1. Ga2O3F (space group Cmcm, no. 63): ML-r2SCAN+U shifted to the HSE06 gap refractive index nc at 589 nm 1.87
2. Ce2GeAt2 (space group P-3m1, no. 164): ML-r2SCAN+rVV10 predicted direct band gap 0.29 eV
3. Hg3Re4Ti5 (space group P4/mmm, no. 123): ML-r2SCAN+rVV10 root-mean-square Fermi velocity 4.15 ×10⁵ m/s
4. La2InSnAu22 (space group P-6m2): ML-DFT (r2SCAN) total DOS at the Fermi energy 0.351 per eV per atom
5. W3Nb4Fe2 (space group P-3m1, no. 164): ML-DFT (r2SCAN) minimum unscreened plasma energy over polarizations 3.71 eV
6. SrGeSiS4 (space group P21/m): ML-r2SCAN+rVV10 valence-band separation Ev1 − Ev2 0.024 eV
7. IrIn2GaO6 (space group R3, no. 146): ML-r2SCAN shifted to the HSE06 gap RI at 589 nm 2.38
8. C4P2F12 (space group P21/c): ML-r2SCAN+rVV10 shifted to the HSE06 gap long-wavelength index of refraction 1.521